These calculated values have been blurred a little, so none is exact.

With the approximate r²SCAN functional, the E_rel of the interface interstitial vs. the main interface site for Cl_i at the GaAs/Ge(110) heterointerface (1.46×10¹⁴ per cm²) works out to about 0.03 eV.
The approximate r2SCAN+rVV10 with HSE06 band edges data give the E_c(film) - E_c(substrate) for Ba2ZnSb2 (010) (Ibam)/BAs (110) (F-43m) as -0.7 eV.
With exchange and correlation described by approximate r2SCAN+rVV10 with HSE06 band edges, the E_v(film) - E_v(substrate) for K2Se3 (110) (Cmc21)/PbTiO3 (100) (P4mm) is about 0.76 eV.
The lowest calculated energy vs. the NN pair (charge -2, separation 4.6 Å) for a N–In defect pair (N_{O}–In_{Hf}) in m-HfO2, according to approximate r²SCAN, is -0.11 eV.
For a Si–F defect pair (Si_{Sc}–F_{O}) in C-type Sc2O3, the binding energy of the complex for F_{O}• + Si_{Sc}′ -> (F_{O}–Si_{Sc})× (isolated defects minus complex) at the approximate PBE0 level of theory is about 1.13 eV.
Method: approximate HSE06; property: 3D migration barrier; structure: interstitial Ge (Ge_{i}) diffusion in tetragonal SrTiO3 (I4/mcm, 4+ charge state); value: about 0.8 eV.
Note that the approximate r2SCAN (VASP, relaxed) E_seg relative to the bulk for indium incorporated in the film on the silicon site surrounded by 4 titanium and 3 silicon atoms (site 1) in sample 3 of silicon contacted with amorphous Ti0.50Si0.50 is -0.73 eV.
Within approximate HSE06, the barrier to migration in the [0 0 1] direction for Sn migration by the interstitial mechanism in GeO2 (P3121, α-quartz, charge +2) comes to about 0.25 eV.
